Please note that all values here are machine-learned estimates of the indicated method's results, not actual calculations or measurements. Some random noise has been added.

Property: interfacial work of separation; system: the interface between La(111) and TiN(001) (rock salt structure) containing Cr at an areal density of 10.1 nm^-2 (remark: not checked against measurements); ML-predicted r2SCAN value: 2.44 J/m².
ML-predicted r2SCAN+rVV10 separation energy per unit area (after relaxation, impurity kept on the side that minimizes the energy) for the Pt(111)-on-andalusite-type Al2SiO5(101) interface carrying Al at an areal density of 5.3 nm^-2 (remark: this method failed a lab check: a work of adhesion's change between two substrates): 1.68 J/m².
The ML-predicted r2SCAN functional places the work of separation after relaxation for Ir(001) in contact with TiN(001) (rock salt structure) across an interface containing H impurities at 1.4e15 cm⁻² (remark: not checked against measurements) at 0.64 J/m².
The short answer is that the ML-predicted r2SCAN impurity-modified work of separation for the Sb(0001)/cubic perovskite-type KMgF3(110) stack with 0.88 ML of B between the layers (remark: not checked against measurements) is about 0.1 J/m2.
We consider an interface holding 1.4e15 Cl atoms per square centimetre between Ru(0001) and rutile-type SnO2(110) (remark: this method failed a lab check: a work of adhesion's change between two substrates), for which the ML-predicted r2SCAN+rVV10 interfacial work of separation (both surfaces relaxed, impurity retained by the one that binds it more strongly) is about 0.88 J/m².
Entry for the Ru(0001)-on-HfO2(001) (tetragonal zirconia structure) interface carrying 2/3 ML of F (remark: not checked against measurements): ML-predicted r2SCAN relaxed separation work (lower of the values for leaving the impurity on the film or on the substrate) = 1.1 J/m2.
The ML-predicted r2SCAN+rVV10 data give the relaxed work of separation (impurity left on the energetically preferred surface) for Mo(110)/tetragonal zirconia-type HfO2(001) with Zr at 3/4 monolayer coverage between film and substrate (remark: this method failed a lab check: a work of adhesion's change between two substrates) as about 2.6 J/m².
